Surrogate-model predictions (not first-principles results)

ML-r2SCAN+rVV10 with HSE06 band edges gives Fm-3m Rb2PtCl6(111) on F-43m BP(111)B a valence offset (film less substrate) of -1.5 eV.
ML-r2SCAN+rVV10 with HSE06 band edges predicts that a film of Mg2Sn(111) [Fm-3m] on SiO2(01-11) [P3221] has a valence offset (film less substrate) of 5.5 eV.
ML-r2SCAN+rVV10 with HSE06 band edges predicts that a film of Cu2MgSiS4(010) [Pmn21] on SiO2(10-10) [P3221] has a valence offset (film less substrate) of 3.5 eV.
ML-r2SCAN+rVV10 with HSE06 band edges gives a film of ZnSb2O6(100) [P42/mnm] on Sr3GeO(100) [Pnma] a valence offset (film less substrate) of -3.3 eV.
ML-r2SCAN+rVV10 with HSE06 band edges predicts that a film of YNiBi(110) [F-43m] on InP(110) [F-43m] has a valence offset (film less substrate) of 1.2 eV.
ML-r2SCAN+rVV10 with HSE06 band edges predicts that P42/mnm MgSb2O6(101) on C2/c Y2SiO5(20-1) has a valence offset (film less substrate) of -0.3 eV.
ML-r2SCAN+rVV10 with HSE06 band edges gives Pnma LaGaO3(100) on Cmc21 Bi2GeO5(110), fit 2 a valence offset (film less substrate) of -0.4 eV.
ML-r2SCAN+rVV10 with HSE06 band edges gives a film of ZnGa2Se4(100) [I-4] on InP(110) [F-43m] a valence offset (film less substrate) of -0.6 eV.